Machine-learning estimates, not calculations

Formula, Method, Remark, Separation work [J/m^2]
cubic Laves phase PrMg2(110)/tetragonal Hf3Ge2(110) junction, surrogate r²SCAN+rVV10, -, 2.75
orthorhombic SrCaSn(100)/cubic MgTe2(100) junction, surrogate r²SCAN+rVV10, -, 1.97
Pm-3m BaZrO3(100) on Pbcm CaNb2O4(100), surrogate r²SCAN+rVV10, -, 1.29
cubic Ir(100)/B2 TmTl(110) junction, surrogate r²SCAN+rVV10, -, 4.36
Fm-3m LiCl(100) on R-3m BaNiF6(10-10), surrogate r²SCAN+rVV10, -, 0.32
α-Co2Si(101)/tetragonal Rb2HgO2(101) junction, surrogate r²SCAN+rVV10, this method failed a lab check: work of separation, 0.49
P213 CoSi(111) on P6/mmm FeSn(0001), surrogate r²SCAN+rVV10, -, 3.59
cubic ScSe(100)/tetragonal Ba2SnO4(001) junction, surrogate r²SCAN+rVV10, this method failed a lab check: work of separation, 0.7